Rough figures, taken from calculations and perturbed at random.

The energy relative to the main interface site (in place of Ge, in the second atomic layer of Si0.5Ge0.5) for S in place of Ge or Si at the interface of Si0.5Ge0.5 on Si(110) (1.19×10¹⁴ per cm²) (remark: the alloy is an ordered stand-in), according to approximate r2SCAN meta-GGA, is about 0.09 eV.
Question: For a solid solution of zirconium in molybdenum at a temperature of 500 K, what is the segregation energy at the deepest site in approximate r2SCAN meta-GGA? Answer: -1.2 eV.
The hole barrier that approximate r2SCAN+rVV10 with HSE06 band edges assigns to a bcc Nb (110) contact on cubic SrTiO3 (100) (remark: this method failed a lab check: a barrier's change between two metals on one substrate) is 3.6 eV.
The transition level above valence band (-1/-2) that approximate PBE0 assigns to Mg on Hf's site next to a vacancy of O in HfO2 (Pca21) is about 4.8 eV.
For a system consisting of a solid solution of gold in iridium at a temperature of 800 K, the approximate r2SCAN meta-GGA segregation energy at the deepest site is about -1.1 eV.
Checked the approximate r2SCAN+rVV10 with HSE06 band edges conduction offset (film less substrate) for P4/nmm BaHI(001) on Cmcm SnSe(010) and got 1.34 eV.
The table lists the approximate HSE06 hybrid DFT binding energy (positive if they attract) (Fermi level at mid-gap) for the P(Ge)–As(Si) center in zinc-blende Si0.5Ge0.5 (atomically ordered alloy) (remark: As_Si–P_Ge can rearrange into a lower defect) as -0.54 eV.
Checked the approximate r2SCAN (Ansatz, on a learned potential's structure, coarse mesh) segregation energy per defect for a Σ = 7 (123) iridium grain boundary with one chlorine solute atom on its most confined substitutional site and got about -1.72 eV.
If you need the segregation energy (from the interior of GaN) for Bi substituting for N at the Al0.25Ga0.75N/GaN(0001) heterointerface (impurity sheet density 0.95×10¹⁴ cm⁻²), approximate r2SCAN meta-GGA gives 0.00 eV.
For the migration barrier (within the (0 0 1) plane) for Co(i) migration in LiTaO3 (R3c, rhombohedral, rhombohedral, 1+ charge state, unpaired electrons: 2), the approximate r2SCAN meta-GGA value is 0.95 eV.
